Estimates, from a fitted model

# ML-estimated band-gap energy [eV]; ML-estimated Debye temperature [K]; ML-estimated bulk modulus [gigapascals]
Mg2Si0.01Ge0.99: 0.69, 486, 54
KBi3Se5: 0.48, 161, 32.9
Ce4Se2.7S0.3O4: 1.75, 292, 86
Er2SrSe4: 2.32, 228, 59
Cs4Zn(GeSe3)2: 2.44, 143, 17.5
SnSe0.8352Te0.0348S0.1I0.03: 0.85, 187, 33.2
Rb0.6Tl2.4SbBr6: 2.38, 116, 15.6
Tl6Te2PbO10: 2.38, 180, 44.8
SmCsSiSe4: 2.66, 166, 21.7
Hf2Rb3P5S18: 2.76, 201, 17.7
Cd0.5Hg0.5Te (space group F-43m, #216): 0.36, 144, 39.2
Al3CoO6: 3.55, 871, 240
KSbCl6 (space group Fm-3m): 2.98, 145, 9.9
Ba2SiTe2Se2 (space group P2_1/m, #11): 2.17, 164, 28.9
Na2Se4SiZn: 3.00, 219, 31.2
HfS0.6Se1.4: 1.33, 202, 36.9
SnTl2Te3: 0.34, 120, 19.4
GaSb0.2As0.8: 0.96, 321, 70
TlAg0.96K0.04S: 1.15, 133, 26.8
Na4MgC6S6Sn0.25N5.75: 3.69, 232, 14.2
Ga1.88Sc0.12O3: 5.06, 567, 189
holmium(III) telluride: 0.95, 193, 43.8
Ag3AlN2: 1.07, 253, 112
Ga2Hg0.75Cd0.25S4: 2.90, 253, 47.1